Compound; Symmetry; System; Method; Remark; Result
amorphous Ta65Si18Hf13Mg4 oxide; -; -; ML-DFT (r2SCAN); a learned potential made the glass; zero-frequency dielectric constant 14.2
Ni; Fm-3m; single germanium impurity atom; ML-DFT (r2SCAN); -; ΔH_sol (elemental solute reference) -0.78 eV
TaP(101) contact on BaTiSi₃O₉(0001); -; -; ML-r2SCAN+rVV10 with HSE06 band edges; this method failed a lab check; electron barrier height 1.36 eV
ZnₓCd₁₋ₓSe (x = 0.25)/InₓGa₁₋ₓSb (x = 0.0625) interface, (001) orientation, at the in-plane lattice constant of In₀.₆₂₅Al₀.₃₇₅As; -; -; ML-HSE06+SOC; this method failed a lab check; valence band offset (Zn₀.₂₅Cd₀.₇₅Se relative to In₀.₀₆₂₅Ga₀.₉₃₇₅Sb) -1.62 eV